Q: What does ML-DFT (r2SCAN) give for the TaGe2–O-terminated diamond (001) interface?
A: The interfacial energy per unit area (γ_int) is -1.74 J m⁻².